Rough figures, taken from calculations and perturbed at random

[approximate HSE06] ferroelectric orthorhombic HfO2, Si on Hf's site next to interstitial O: transition level above valence band (+2/+1) = 1.2 eV
[approximate HSE06] α-quartz SiO2, Al on the Si sublattice paired with Mg occupying one Si site at nearest-neighbour distance (remark: the host may rearrange around Al_Si–Mg_Si(+2); the host may rearrange around Al_Si–Mg_Si(+1)): thermodynamic +2/+1 level above the valence band = 0.29 eV
[approximate HSE06] wurtzite AlN, Hf_Al substitutional defect as a nearest neighbour of an interstitial N atom: transition level above valence band (+2/+1) = 0.98 eV
[approximate HSE06] silicon, Si vacancy paired with the B-on-Si substitution at nearest-neighbour distance: ε(+1/0) above the valence band maximum = 0.88 eV
[approximate HSE06] β-Ga2O3, Fe occupying one Ga site with the C-on-O substitution as its nearest neighbour: +1/0 level, VBM-referenced = 2.76 eV
[approximate HSE06] h-BN (P63/mmc), single C atom replacing N and one B atom in place of a host N atom side by side: ε(-1/-2) above the valence band maximum = 4.34 eV
[approximate HSE06] α-Al2O3, C on O's site next to a vacancy of O (remark: C_O–v_O(+5) can rearrange into a lower defect; C_O–v_O(+5) may not be converged; C_O–v_O(+4) may not be converged): transition level above valence band (+5/+4) = 0.96 eV
[approximate HSE06] 4H-SiC (P63mc), interstitial H atom paired with interstitial C at nearest-neighbour distance: transition level above valence band (0/-1) = 2.79 eV
[approximate HSE06] monoclinic ZrO2 (P21/c), 1NN complex of substitutional Ge on the Zr site with the Y_Zr substitutional defect: energy of the 0/-1 transition above the valence band top = 0.75 eV
[approximate HSE06] bixbyite Y2O3, Al on the Y site: transition level above valence band (+1/0) = 1.03 eV
[approximate HSE06] MgO (Fm-3m), complex of a B atom occupying a Mg site and N on the O site: 0/-2 level, VBM-referenced = 5.95 eV
[approximate HSE06] HfZrO4 (Pc), O monovacancy adjacent to a vacant Hf site, an ordered alloy: transition level above valence band (-2/-3) = 5.29 eV
[approximate HSE06] bixbyite In2O3, Mg_In substitution next to a vacant In site (remark: Mg_In–v_In(+2) can rearrange into a lower defect; the host may rearrange around Mg_In–v_In(+2); the host may rearrange around Mg_In–v_In(+1)): (+2/+1) level measured from the valence band maximum = 0.21 eV
[approximate HSE06] orthorhombic Si2N2O, nearest-neighbor pair of O replacing a N atom and substitutional O on the N sublattice (remark: the host may rearrange around O_N–O_N(0); the host may rearrange around O_N–O_N(-1)): position of the 0/-1 level above the VBM = 4.98 eV
[approximate HSE06] cubic diamond (C), nearest-neighbour configuration of one Mg atom in place of a host C atom and the Si-on-C substitution: transition level above valence band (0/-1) = 4.36 eV
[approximate HSE06] anatase TiO2, complex of a missing oxygen atom and a vacancy on the titanium site (remark: the host may rearrange around v_O–v_Ti(+2); a lower state of v_O–v_Ti(+2) may be missing; the host may rearrange around v_O–v_Ti(+1)): +2/+1 level, VBM-referenced = 1.82 eV